Task: estimate the ML-r2SCAN+rVV10 result for Pb(111) on C(0001) (graphite structure) (remark: this method failed a lab check).
Answer: work of separation 0.37 J/m²

Q: What does ML-r²SCAN give for AgGaSeTe (space group I212121)?
A: The electronic permittivity is 8.8.

Task: estimate the ML-RPBE result for a (11-1) slab of Sr2O2(O2) (space group No. 12).
Answer: adsorption energy of O by RPBE 2.30 eV

Q: What does ML-r2SCAN with HSE06 band edges give for HfH2 on top of GaSb(110) (remark: this method failed a lab check)?
A: The electron barrier is 0.27 eV.

Q: What does ML-r2SCAN+rVV10 with HSE06 band edges give for a cubic Au(110)/cubic GeTe(100) stack, lattice match 3 (remark: this method failed a lab check)?
A: The electron barrier is 0.39 eV.

Task: estimate the ML-r²SCAN result for a (02-21) slab of O2Fe2Co15 (space group No. 166).
Answer: work function 4.58 eV

Q: What does ML-r²SCAN give for Sr4Dy2Ge9Ir12Au3 (space group No. 148)?
A: The plasma frequency is 2.26 eV.

Q: What does ML-r2SCAN+U give for a neutral zirconium monovacancy in Zr7(SbO4)6 (space group No. 2) (μ_Zr at the Zr-rich limit)?
A: The formation energy is 11.34 eV.

Q: What does ML-r²SCAN give for Ta10Ge6N (space group No. 162)?
A: The plasma frequency is 3.21 eV.

Q: What does ML-r2SCAN+rVV10 give for cubic Nb3Te(110)/cubic SnTe(100) (remark: this method failed a lab check)?
A: The work of separation is 2.92 J/m².

Q: What does ML-r²SCAN give for U5AlV2Ag2 (space group No. 123)?
A: The formation energy is 0.05 eV/atom.

Task: estimate the ML-r2SCAN+U+rVV10 result for TlGa(BO3)(BrO3) (space group No. 146).
Answer: shear modulus 29.2 GPa

Q: What does ML-r2SCAN+rVV10 with HSE06 band edges give for the orthorhombic BaCeO3(001)/cubic Cu2O(110) heterojunction?
A: The valence offset (film less substrate) is -1.80 eV.

Q: What does ML-HSE06 give for Ba4TaAl2VO12 (space group No. 63)?
A: The predicted band gap is 3.32 eV.

Task: estimate the ML-r2SCAN with HSE06's shift result for a-Zr13Ga7In6Se74 (remark: a learned potential made the glass; this method failed a lab check).
Answer: predicted Tauc gap 1.48 eV

Task: estimate the ML-r2SCAN+rVV10 result for 1L SnS2 in contact with Zn(0001).
Answer: unrelaxed work of separation 0.52 J/m²